Q: What does ML-r2SCAN+rVV10 with HSE06 band edges give for monolayer WSe2 on Cr(100) (remark: this method failed a lab check)?
A: The electron barrier is 0.7 eV.